A fitted model's guesses for possibly hypothetical materials (not simulated directly)

Within ML-r²SCAN, GaAs(110) contacted by RhSi is found to have an interface energy of 1.26 J/m^2. Within ML-HSE06, the (10-17) surface of YScN2 (space group R-3m) (from the bulk band edges) is found to have a VBM depth below vacuum of 3.24 eV.